Surrogate-model predictions:

With ML-r²SCAN, we obtain for Ni4PtZn (#65) an intrinsic resistivity at 300 K of 6.5 uOhm cm.
With ML-r²SCAN, we obtain for CaRhSi (#62) an intrinsic resistivity at 300 K of 39.3 uOhm cm.
With ML-r²SCAN, we obtain for Na2Sc3Te6 (#12) an intrinsic resistivity at 300 K of 62 uOhm cm.
Calculations on BaRh2Ge2 (#164) with ML-r²SCAN yield an intrinsic resistivity at 300 K of 24.9 uOhm cm.
Calculations on Mg7In2 (#12) with ML-r²SCAN yield an intrinsic resistivity at 300 K of 9.6 uOhm cm.
Calculations on Sc4V3In2Pt5 (#164) with ML-PBEsol+SOC yield an intrinsic resistivity at 300 K of 124 uOhm cm.
Calculations on TiCuAgZn (#216) with ML-r²SCAN yield an intrinsic resistivity at 300 K of 35.2 uOhm cm.
With ML-GGA-PBEsol, we obtain for MnCoAs (#129) an intrinsic resistivity at 300 K of 42.1 uOhm cm.
With ML-GGA-PBEsol, we obtain for HoFeSi (P4/nmm) an intrinsic resistivity at 300 K of 66 uOhm cm.
With ML-r²SCAN, we obtain for LaIrPt2Si (#99) an intrinsic resistivity at 300 K of 12.7 uOhm cm.
With ML-r²SCAN, we obtain for Sc5NbMo3N9 (#7) an intrinsic resistivity at 300 K of 75 uOhm cm.
With ML-GGA-PBEsol, we obtain for Si4WN4 (#87) an intrinsic resistivity at 300 K of 25.5 uOhm cm.
With ML-GGA-PBEsol, we obtain for YCr6Sn6 (P6/mmm) an intrinsic resistivity at 300 K of 98 uOhm cm.
Calculations on AlIn2Cu6Ru3 (#63) with ML-r²SCAN yield an intrinsic resistivity at 300 K of 23.8 uOhm cm.
With ML-r²SCAN, we obtain for Ti4CuTe (#123) an intrinsic resistivity at 300 K of 66 uOhm cm.
Calculations on V5Al4 (Cmce) with ML-r²SCAN yield an intrinsic resistivity at 300 K of 65 uOhm cm.
Calculations on LaPd2Ga2 (#129) with ML-r²SCAN yield an intrinsic resistivity at 300 K of 68 uOhm cm.
With ML-r²SCAN, we obtain for ZrCuGe (#62) an intrinsic resistivity at 300 K of 33.6 uOhm cm.
Calculations on Sr5Ag2Sb3As2Ir3 (#12) with ML-r²SCAN yield an intrinsic resistivity at 300 K of 74 uOhm cm.
Calculations on MgRhB (#8) with ML-r²SCAN yield an intrinsic resistivity at 300 K of 23.9 uOhm cm.
With ML-r²SCAN, we obtain for Ta3AuC (#221) an intrinsic resistivity at 300 K of 49 uOhm cm.
Calculations on MnNi2 (#71) with ML-GGA-PBEsol yield an intrinsic resistivity at 300 K of 6.8 uOhm cm.
With ML-GGA-PBEsol, we obtain for MnPt4 (#87) an intrinsic resistivity at 300 K of 42.2 uOhm cm.
Calculations on Hf6Mg9B4C3 (#164) with ML-r²SCAN yield an intrinsic resistivity at 300 K of 16.9 uOhm cm.